These calculated values have been blurred a little, so none is exact

| Crystal | Case | Method | Binding energy (positive if they attract) (In_Hf(-1) + Cu_i(+2) → In_Hf–Cu_i(+1)) [eV] |
|---|---|---|---|
| monoclinic HfO2 | In-Cu pair (In_{Hf}–Cu_{i}) | approximate HSE06 hybrid DFT | 1.04 |